Output of a DFT surrogate for possibly hypothetical materials (not simulated directly)

amorphous Si51Al25Sr24 oxynitride with 29% N by ML-DFT-r2SCAN (remark: a learned potential made the glass) -> predicted electronic gap counting tail states 3.37 eV
GaI3Cl6 (R3), (11-20) facet by ML-r²SCAN+rVV10 -> surface energy per unit area 0.14 J/m2